These calculated values have been blurred a little, so none is exact

When the (Ga_{Al} + O_{N}) complex in AlN is calculated with approximate HSE, the association energy (positive if bound) for Ga_{Al}^0 + O_{N}^+1 -> (Ga_{Al}–O_{N})^+1 is -0.24 eV.

We ran approximate HSE on boron substituting for silicon paired with vanadium substituting for silicon in 4H-SiC and found that its association energy (positive if bound) for Fermi energy at the conduction band edge is -0.46 eV.

We ran approximate HSE on the (V_{O} + H_{i}) complex in monoclinic ZrO2 (P21/c, #14) and found that its association energy (positive if bound) for Fermi energy at the conduction band edge is 0.33 eV.

When the (Ba_{Hf} + In_{Hf}) complex in monoclinic HfO2 (P21/c, #14) is calculated with approximate HSE (remark: the host may rearrange around Ba_Hf–In_Hf(-1); the host may rearrange around Ba_Hf(0)), the association energy (positive if bound) for Ba_{Hf}^0 + In_{Hf}^-1 -> (Ba_{Hf}–In_{Hf})^-1 is 1.22 eV.